{"formula": "CsMo2HS8N12", "sg": "R3m", "xc": "ML-r2SCAN+rVV10 shifted to the HSE06 gap", "predicted optical absorption onset relative to Eg [eV]": 0.081}